According to ML-r2SCAN+rVV10 with HSE06 band edges, Pm-3m BaZrO3(100) with a P-6m2 WN(0001) overlayer (remark: this method failed a lab check) has an n-type Schottky barrier of 1.15 eV.

According to ML-r2SCAN+rVV10 with HSE06 band edges, C2/m In2Si2O7(110) with a Pm-3m RuAl(100) overlayer (remark: this method failed a lab check) has an n-type Schottky barrier of 0.91 eV.

At the ML-r2SCAN+rVV10 with HSE06 band edges level, Pmc21 InGaN2(010) [wurtzite (10-10)] with a Pbcn W2C(101) overlayer (remark: this method failed a lab check) shows an n-type Schottky barrier of -0.17 eV.

According to ML-r2SCAN+rVV10 with HSE06 band edges, P4/mmm NbRu(101) on P3121 GaPO4(0001) (remark: this method failed a lab check) has an n-type Schottky barrier of 1.78 eV.

According to ML-r2SCAN+rVV10 with HSE06 band edges, Fd-3m Ge(100) with a P42/mnm CrO2(110) overlayer (remark: this method failed a lab check) has an n-type Schottky barrier of 0.91 eV.

According to ML-r2SCAN+rVV10 with HSE06 band edges, R-3m Sb(0001) on P-3m1 ZrSe2(0001) (remark: this method failed a lab check) has an n-type Schottky barrier of 0.15 eV.

According to ML-r2SCAN+rVV10 with HSE06 band edges, I4/mcm Co2B(101) on Pnnm RuAs2(010) (remark: this method failed a lab check) has an n-type Schottky barrier of -0.01 eV.

According to ML-r2SCAN+rVV10 with HSE06 band edges, P63/mmc Al5C3N(0001) with a Pnma Ni2Si(001) overlayer (remark: this method failed a lab check) has an n-type Schottky barrier of 0.86 eV.

According to ML-r2SCAN+rVV10 with HSE06 band edges, P21/m V2O5(001) with a P63/mmc Ti3SiC2(0001) overlayer (remark: this method failed a lab check) has an n-type Schottky barrier of 0.26 eV.

At the ML-r2SCAN+rVV10 with HSE06 band edges level, R-3c CaCO3(10-14) with a P63/mmc Zr(0001) overlayer (remark: this method failed a lab check) shows an n-type Schottky barrier of 2.11 eV.

According to ML-r2SCAN+rVV10 with HSE06 band edges, Fm-3m Ag(111) on I4/mmm Ba2HfS4(001) (remark: this method failed a lab check) has an n-type Schottky barrier of -0.30 eV.

According to ML-r2SCAN+rVV10 with HSE06 band edges, P-4m2 Ga2AsP(100) [zincblende (110)] with a Fm-3m Ni(100) overlayer (remark: this method failed a lab check) has an n-type Schottky barrier of 0.94 eV.

At the ML-r2SCAN+rVV10 with HSE06 band edges level, C2/c BiO2(11-1) with a P63/mmc Dy(10-11) overlayer (remark: this method failed a lab check; 4f levels left out) shows an n-type Schottky barrier of 0.05 eV.

At the ML-r2SCAN+rVV10 with HSE06 band edges level, Fd-3m ZnGa2O4(110) with a Cmmm Ta5B6(111) overlayer (remark: this method failed a lab check) shows an n-type Schottky barrier of 0.86 eV.

According to ML-r2SCAN+rVV10 with HSE06 band edges, P-4m2 InGaSb2(001) [zincblende (100)] with a P4/mmm FePd(100) overlayer (remark: this method failed a lab check) has an n-type Schottky barrier of 0.06 eV.

At the ML-r2SCAN+rVV10 with HSE06 band edges level, I-42d ZnCN2(110) with a P63/mcm Zr5Ge3(10-10) overlayer (remark: this method failed a lab check) shows an n-type Schottky barrier of 2.01 eV.

At the ML-r2SCAN+rVV10 with HSE06 band edges level, P63/mmc Os(10-10) on P41212 SiO2(101), fit 2 (remark: this method failed a lab check) shows an n-type Schottky barrier of 3.42 eV.

At the ML-r2SCAN+rVV10 with HSE06 band edges level, P63/mmc Nb4AlC3(0001) on Immm Li2PdO2(011) (remark: this method failed a lab check) shows an n-type Schottky barrier of 1.03 eV.

According to ML-r2SCAN+rVV10 with HSE06 band edges, Pa-3 PdSb2(100) on P42/nmc HfO2(100), fit 4 (remark: this method failed a lab check) has an n-type Schottky barrier of 2.76 eV.

According to ML-r2SCAN+rVV10 with HSE06 band edges, Pcca BiGaO3(100) with an Im-3m Li(100) overlayer (remark: this method failed a lab check) has an n-type Schottky barrier of 0.20 eV.

According to ML-r2SCAN+rVV10 with HSE06 band edges, P63/mmc C(0001) on P-31m BaSb2O6(10-12) (remark: this method failed a lab check) has an n-type Schottky barrier of 1.07 eV.

According to ML-r2SCAN+rVV10 with HSE06 band edges, I4/mmm Ca2ZnN2(001) with a Fm-3m TiN(100) overlayer, fit 3 (remark: this method failed a lab check) has an n-type Schottky barrier of 0.37 eV.

According to ML-r2SCAN+rVV10 with HSE06 band edges, P-62m CaAgAs(10-10) with a Cmcm TiSi2(001) overlayer (remark: this method failed a lab check) has an n-type Schottky barrier of -0.02 eV.

At the ML-r2SCAN+rVV10 with HSE06 band edges level, Cmc21 Ca3Ti2O7(100) with a P21/m Pt6Si5(001) overlayer (remark: this method failed a lab check) shows an n-type Schottky barrier of 0.30 eV.